Machine-learning estimates, not calculations

crystal, symmetry, system, functional, migration barrier [eV]
hafnium oxide, Pca2_1, "B diffusing interstitially, polar orthorhombic, +1 charge state", surrogate HSE06 hybrid DFT, 1.4
aluminum arsenide, -, "diffusion of the Zr(Al)-V(Al) complex, -2 charge state", surrogate r2SCAN meta-GGA, 2.01
4H-SiC, -, "diffusion of C-site Mn via C vacancies, neutral charge state", ML-predicted HSE06 hybrid DFT, 4.61
cadmium telluride, -, "diffusion of the Nb(Cd)-V(Cd) complex, +1 charge state", surrogate r2SCAN meta-GGA, 1.53
gallium oxide, C2/m, "C diffusing interstitially, β-phase, +2 charge state", ML-predicted r2SCAN meta-GGA, 1.25
YAG, Ia-3d, "Fe diffusing interstitially, garnet, +2 charge state", surrogate HSE06 hybrid DFT, 0.78
nickel disilicide, Fm-3m, "diffusion of the Lu(Ni)-V(Ni) complex, fluorite-type", ML-predicted r2SCAN meta-GGA, 3.49
BeO, P63mc, "Cu migration by the interstitial mechanism, wurtzite, charge +2", estimated r2SCAN meta-GGA, 0.82
BAs, F-43m, "Zr migration by the interstitial mechanism, zinc-blende, charge +1", surrogate HSE06 hybrid DFT, 3.05
ZrO2, P42/nmc, "Lu migration by the interstitial mechanism, tetragonal, charge +3", ML-r2SCAN meta-GGA, 2.46
Cu2O, Pn-3m, "Sb migration by the interstitial mechanism, cuprite, charge +1", surrogate r2SCAN meta-GGA, 0.5
scandium oxide, Ia-3, "diffusion of the Fe(Sc)-V(Sc) complex, bixbyite, -4 charge state", ML-HSE06 hybrid DFT, 2.25
alumina, R-3c, "N diffusing interstitially, corundum, -1 charge state", ML-r2SCAN meta-GGA, 1.77
GeO2, P42/mnm, "Co migration by the interstitial mechanism, rutile, charge +2", ML-estimated r2SCAN meta-GGA, 0.67
aluminum nitride, -, "Ni diffusing interstitially, +1 charge state", ML-r2SCAN meta-GGA, 0.98
HfZrO4, Pc, "Ta migration by the interstitial mechanism, ordered ferroelectric, charge +5", estimated r2SCAN meta-GGA, 2.35
silicon nitride, P6_3/m, "vanadium diffusing interstitially, β-phase, +3 charge state", ML-predicted r2SCAN meta-GGA, 0.78
gallium antimonide, -, "diffusion of the B(Ga)-V(Ga) complex, -2 charge state", ML-r2SCAN meta-GGA, 2.06
germanium, -, "P diffusing interstitially, +1 charge state", ML-predicted r2SCAN meta-GGA, 0.51
zinc sulfide, F-43m, "Zr diffusing interstitially, zinc-blende, +4 charge state", surrogate r2SCAN meta-GGA, 1.75
ZrN, Fm-3m, "Nb migration by the vacancy mechanism, rock-salt, on N's site, paired with a vacancy of N", ML-estimated r2SCAN meta-GGA, 4.17
TiN, Fm-3m, "Si migration by the vacancy mechanism, rock-salt, on N's site, paired with a vacancy of N", ML-predicted r2SCAN meta-GGA, 4
zinc selenide, -, "Ge diffusing interstitially, +2 charge state", surrogate r2SCAN meta-GGA, 0.75
carbon, Fd-3m, "diffusion of the K(C)-V(C) complex, diamond-cubic, -2 charge state", estimated HSE06 hybrid DFT, 7.91
yttrium oxide, Ia-3, "vanadium diffusing interstitially, bixbyite, +5 charge state", ML-HSE06 hybrid DFT, 1.88
lithium tantalate, R3c, "La diffusing interstitially, rhombohedral, +3 charge state", surrogate HSE06 hybrid DFT, 3.28
zinc oxide, -, "Ni diffusing interstitially, +3 charge state", ML-predicted r2SCAN meta-GGA, 0.96
tungsten diselenide, P6_3/mmc, "Pt diffusing interstitially, bulk 2H, neutral", ML-estimated r2SCAN meta-GGA, 1.24
disilicon dinitride oxide, Cmc2_1, "Sn diffusing interstitially, orthorhombic, neutral", estimated r2SCAN meta-GGA, 0.93
InGaAs2, P-4m2, "Ru diffusing interstitially, ordered zinc-blende, +4 charge state", estimated r2SCAN meta-GGA, 1.39
gallium phosphide, -, "Sb diffusing interstitially, +1 charge state", estimated HSE06 hybrid DFT, 0.84
zinc telluride, -, "diffusion of the Ta(Zn)-V(Zn) complex, -2 charge state", ML-predicted r2SCAN meta-GGA, 1.56